Formula; Space group; Case; Functional; Surface energy γ [J/m²]
Bi4CaO24Sr3V4Zn4; #154; (10-12) slab; ML-DFT (r2SCAN); 0.70